# Surrogate-model predictions for possibly hypothetical materials (not simulated directly)

## NiFe2La4H5 [C2/m, #12]
ML-r²SCAN results
Debye temperature (Θ_D): 259 K

## IrS6Br3 [R-3c, #167]
ML-r²SCAN+rVV10 results
Debye temperature (Θ_D): 164 K

## Zn2Ag3Si6 [R-3m, #166]
ML-r²SCAN results
Debye temperature (Θ_D): 303 K

## CuCo5Nb2O10 [Cm, #8]
ML-r²SCAN+U results
Debye temperature (Θ_D): 412 K

## Tm-123 [Pmmm, #47]
ML-r²SCAN results
Debye temperature (Θ_D): 426 K

## Ga2Mg3Y [Immm, #71]
ML-r²SCAN results
Debye temperature (Θ_D): 371 K

## GaSr2Ba8 [P2/m, #10]
ML-r²SCAN results
Debye temperature (Θ_D): 113 K

## Ag5Cu4Si [Amm2]
ML-r²SCAN results
Debye temperature (Θ_D): 239 K

## La6CuIr3Rh2C3 [P1]
ML-r²SCAN results
Debye temperature (Θ_D): 211 K

## Ni2Y [P63/mmc]
ML-r²SCAN results
Debye temperature (Θ_D): 325 K

## Sn5Mg [C2/m, #12]
ML-r²SCAN results
Debye temperature (Θ_D): 163 K

## Sn2HgFe [P-6m2, #187]
ML-r²SCAN results
Debye temperature (Θ_D): 188 K

## MnTb2C2 [C2/m, #12]
ML-r²SCAN results
Debye temperature (Θ_D): 368 K

## Mn3RuCa [P4mm, #99]
ML-r²SCAN results
Debye temperature (Θ_D): 300 K

## SbAsSeS2 [P21]
ML-r²SCAN+rVV10 results
Debye temperature (Θ_D): 173 K

## LaCuAl2Sb [I4mm]
ML-r²SCAN results
Debye temperature (Θ_D): 297 K

## Ir3Co3Fe8Cr4 [R-3m, #166]
ML-r²SCAN results
Debye temperature (Θ_D): 419 K

## AlCuPd4As [P4/mmm, #123]
ML-r²SCAN results
Debye temperature (Θ_D): 310 K

## Ga2Mn [I41/amd, #141]
ML-r²SCAN results
Debye temperature (Θ_D): 385 K

## Ni2Re2Mn2Ta7Sc7 [P-4m2, #115]
ML-r²SCAN results
Debye temperature (Θ_D): 310 K

## Ag2Cr2Ge8O21 [P-3m1, #164]
ML-r²SCAN results
Debye temperature (Θ_D): 430 K

## Ba5Ta24O66B [P1, #1]
ML-r²SCAN results
Debye temperature (Θ_D): 407 K

## Na2H4Tc2O7 [P-1, #2]
ML-r²SCAN results
Debye temperature (Θ_D): 337 K

## Cu5SeS4 [R-3m, #166]
ML-r²SCAN+rVV10 results
Debye temperature (Θ_D): 268 K

## CoNi4Sr3 [P4/mmm]
ML-r²SCAN results
Debye temperature (Θ_D): 253 K

## Ga3FeCoSi7 [Pnma]
ML-r²SCAN results
Debye temperature (Θ_D): 544 K

## AgY2O6P [C2/c, #15]
ML-r²SCAN results
Debye temperature (Θ_D): 379 K

## SnCu5P [P4/mmm, #123]
ML-r²SCAN results
Debye temperature (Θ_D): 326 K

## CaSPd4Sn2 [P-6m2, #187]
ML-r²SCAN results
Debye temperature (Θ_D): 244 K

## Al5Cu5Ca2 [Amm2, #38]
ML-r²SCAN results
Debye temperature (Θ_D): 443 K

## ScAsSi2 [P-1, #2]
ML-r²SCAN results
Debye temperature (Θ_D): 472 K

## AlZn3Pt4La2 [P-4m2, #115]
ML-r²SCAN results
Debye temperature (Θ_D): 188 K